Surrogate-model predictions

1. Pt (111)/CaZrO3 (001) interface: ML-r²SCAN+rVV10 (remark: this method failed a lab check: a work of adhesion's change between two substrates) interface separation energy 1.4 J/m²
2. Cu2SnTe3 (010) (Imm2) on SrSiO3 (100) (C2/c): ML-r²SCAN+rVV10 (remark: this method failed a lab check: work of separation) work of separation per unit area 0.5 J/m²
3. NbN (10-11) (P-6m2) on Ir4Si5 (100) (P2_1/m): ML-r²SCAN+rVV10 work of separation per unit area 3.2 J/m²
4. HfMo2 (110) (Fd-3m) on Ag (111) (Fm-3m): ML-r²SCAN+rVV10 work of separation per unit area 3 J/m²
5. I4/m Ti5Te4(110) on I4/mmm NbPd3(112): ML-r²SCAN+rVV10 work of separation per unit area 1.9 J/m²
6. Ag (111)/MgB2 (10−11) interface: ML-r²SCAN+rVV10 (remark: this method has passed no lab check, and failed one on pairs that react) interface separation energy 1.9 J/m²
7. Ti3AlC2 (0001) (P6_3/mmc) on ScB2 (11-20) (P6/mmm): ML-r²SCAN+rVV10 work of separation per unit area 4.1 J/m²
8. YPt3 (100) (Pm-3m) on KLaO2 (10-14) (R-3m): ML-r²SCAN+rVV10 (remark: this method failed a lab check: work of separation) work of separation per unit area 1.1 J/m²
9. MgNb2O6 (010) (Pbcn) on LaSb5O12 (10-14) (R-3m): ML-r²SCAN+rVV10 work of separation per unit area 0.6 J/m²
10. Mo (111) (Im-3m) on V2C (010) (Pbcn): ML-r²SCAN+rVV10 work of separation per unit area 5.2 J/m²
11. Pnma Ni2Si(001) on P4/mmm MnAl(001): ML-r²SCAN+rVV10 work of separation per unit area 4.1 J/m²
12. AlB2 (10-12) (P6/mmm) on BaGeO3 (001) (P2_12_12_1): ML-r²SCAN+rVV10 (remark: this method failed a lab check: work of separation) work of separation per unit area 1.1 J/m²
13. Cu15Si4 (100) (I-43d) on Ir (111) (Fm-3m): ML-r²SCAN+rVV10 work of separation per unit area 4 J/m²
14. TaAs (103) (I4_1md) on YCu5 (10-10) (P6/mmm): ML-r²SCAN+rVV10 work of separation per unit area 2.4 J/m²
15. Nb3B2 (110) (P4/mbm) on ZnSe2 (110) (Pa-3): ML-r²SCAN+rVV10 (remark: this method failed a lab check: work of separation) work of separation per unit area 3.5 J/m²
16. C2/m Ni3Sn4(001) on Fd-3m Fe3O4(111): ML-r²SCAN+rVV10 work of separation per unit area 2.3 J/m²